Predictions of a model fitted to DFT for known or invented materials:

IrTa$_2$ [Fd$\bar{3}$m] | ML-r2SCAN | c$_v$ at 298 K 0.133 J/(g K)
Ca$_6$Ge$_5$S$_6$Se$_{10}$Sn$_2$ [Ama2] | ML-r2SCAN+rVV10 | c$_v$ at 298 K 0.372 J/(g K)
O$_6$STlV [P$\bar{3}$1c] | ML-r2SCAN | c$_v$ at 298 K 0.396 J/(g K)
Mn$_2$NO$_7$V [Cm] | ML-r2SCAN+U | c$_v$ at 298 K 0.665 J/(g K)
Ni$_2$O$_{10}$SiW$_2$ [Cc] | ML-r2SCAN+U | c$_v$ at 298 K 0.392 J/(g K)
CoF$_9$SnTl$_2$ [Fm$\bar{3}$m] | ML-r2SCAN+U | c$_v$ at 298 K 0.371 J/(g K)
CoMnS$_3$ [R3c] | ML-r2SCAN | c$_v$ at 298 K 0.525 J/(g K)
BiHf$_6$Pt [Pm$\bar{3}$] | ML-r2SCAN | c$_v$ at 298 K 0.133 J/(g K)
CdCu$_2$O$_3$SeSi [Cm] | ML-r2SCAN | c$_v$ at 298 K 0.410 J/(g K)
Cr6N5 [P-6m2] | ML-r2SCAN | c$_v$ at 298 K 0.522 J/(g K)
AlLi$_{14}$O$_{46}$P$_8$Ta$_7$ [P2$_1$] | ML-r2SCAN | c$_v$ at 298 K 0.538 J/(g K)
NNbO$_2$Sr [P4mm] | ML-r2SCAN | c$_v$ at 298 K 0.429 J/(g K)
Ca$_2$Cu$_3$O$_5$ [Cmmm] | ML-r2SCAN | c$_v$ at 298 K 0.590 J/(g K)
CuPd$_2$ [Fd$\bar{3}$m] | ML-r2SCAN | c$_v$ at 298 K 0.259 J/(g K)
F$_4$H$_6$LuN$_3$Si [R3m] | ML-r2SCAN+rVV10 | c$_v$ at 298 K 0.650 J/(g K)
Co$_2$Mg$_3$O$_7$ [P2/c] | ML-r2SCAN | c$_v$ at 298 K 0.700 J/(g K)